These calculated values have been blurred a little, so none is exact

We ran approximate HSE06 on Sr at a Hf site beside a Sc_Hf substitution in HfO2 [Pca21] and found that its neutral complex dissociation energy is 0.98 eV.